Surrogate-model predictions

ML-estimated HSE06 predicts that the Cl_i-Fe_i pair in 4H-SiC in P63mc has a complex binding energy, Cl_i(+1) + Fe_i(+1) → Cl_i–Fe_i(+2) of 0.07 eV. ML-estimated HSE06 predicts that the H_i-Mn_i complex in diamond cubic Si in Fd-3m has an equilibrium binding energy at the conduction band's bottom of 1.72 eV. ML-predicted HSE06 gives one Zr atom in place of a host Al atom with the Cl-on-N substitution as its nearest neighbour in wurtzite AlN a binding energy (positive if they attract) (Cl_N(+2) + Zr_Al(0) → Cl_N–Zr_Al(+2)) of 0.5 eV. surrogate HSE06 predicts that the K_Hf-Si_Hf pair in monoclinic HfO2 has a fixed-charge binding energy for K_Hf(+1) + Si_Hf(0) → K_Hf–Si_Hf(+1) of 1.98 eV. ML-HSE06 predicts that a complex of a beryllium atom occupying a gallium site and a copper atom at an interstitial site in ZB GaAs has a charge-neutral pair binding energy of 1.88 eV. ML-estimated HSE06 gives Cl on O's site next to Zn on Zr's site in monoclinic ZrO2 a neutral complex dissociation energy of 5.33 eV.